Estimates, from a fitted model

For each compound: ML-estimated E_g [eV]; ML-estimated Debye temperature [kelvin]; ML-estimated melting point T_m [kelvins]; ML-estimated static relative permittivity; ML-estimated atomic volume [Å³]
TmTlO2 (R-3m): 2.64, 255, 1707, 27.4, 16.44
In0.9Ga0.1As: 0.48, 248, 1143, 15.1, 27.3
Cs2Sn0.94Ge0.06As2: 1.25, 131, 892, 10.2, 39.3
Cs0.2K1.8OsBr6: 1.71, 119, 721, 7.3, 31.4
Ge0.2Te0.32Pb0.8Se0.68: 0.32, 172, 1049, 182, 29.2
Ca2GeS4: 2.96, 313, 1472, 8.7, 24.7
LiZnBS3: 3.72, 370, 1117, 8.0, 17.72
AgIn0.94Bi0.06O2: 2.80, 286, 1587, 10.4, 14.64